ML estimates.

hexagonal YbIn3AmO7 (P-62m) by ML-HSE06 hybrid DFT -> estimated energy band gap 0.00 eV
Bi2MnSe4 (Fd-3m) by ML-HSE06 hybrid DFT -> estimated energy band gap 1.73 eV